Machine-learning estimates, not calculations

Formula & Functional & Remark & Work of separation [J/m²] \\
\hline
film of orthorhombic CaTiO₃ (001) on CdSb-type ZnAs (010) & ML-r2SCAN+rVV10 & - & 0.71 \\
film of bcc W (110) on orthorhombic Mo₂C (010) & ML-r2SCAN+rVV10 & - & 5.42 \\
film of orthorhombic BaTiO₃ (010) on triclinic Ca₂V₂O₇ (001) & ML-r2SCAN+rVV10 & - & 1.05 \\
film of hexagonal Mg (101̄0) on SiC (100) (F4̄3m) & ML-r2SCAN+rVV10 & this method failed a lab check: work of separation & 3.37 \\
Pt (001)/scheelite-type PbWO₄ (101) interface & ML-r2SCAN+rVV10 & this method failed a lab check: a work of adhesion's change between two substrates & 0.85 \\
film of cubic ZrIr₃ (100) on hexagonal MnSb (101̄0) & ML-r2SCAN+rVV10 & - & 3.73 \\
film of perovskite Ti₃AlC (100) on cubic GeTe (100) & ML-r2SCAN+rVV10 & this method failed a lab check: work of separation & 2.54 \\
P-6m2 WC(11-20) on Fm-3m Pb(110) & ML-r2SCAN+rVV10 & - & 2.22 \\
film of cubic LuRh₂ (110) on cubic HfB₁₂ (110) & ML-r2SCAN+rVV10 & - & 5.26 \\
film of antifluorite Mg₂Si (111) on rhombohedral ZnGeO₃ (0001) & ML-r2SCAN+rVV10 & - & 1.53 \\
Pm-3m HoRh(110) on Fm-3m Rb2TeCl6(110) & ML-r2SCAN+rVV10 & this method failed a lab check: work of separation & 1.81 \\
CuZn (110)/Ta-ended ε-Fe2N-type Ta₂N (0001) interface & ML-r2SCAN+rVV10 & this method has passed no lab check, and failed one on pairs that react & 4.18 \\
Pm-3m BaZrO3(100) on Amm2 BaTiO3(100) & ML-r2SCAN+rVV10 & - & 2.9 \\
film of hexagonal WB₂ (0001) on rhombohedral Ga₃PO₇ (112̄0) & ML-r2SCAN+rVV10 & this method failed a lab check: work of separation & 3.25 \\
Ba (110)/Pb-ended tetragonal perovskite-type PbTiO₃ (100) interface & ML-r2SCAN+rVV10 & this method failed a lab check: a work of adhesion's change between two substrates & 0.88 \\
film of cubic BeSe (110) on cubic BP (110) & ML-r2SCAN+rVV10 & - & 0.79 \\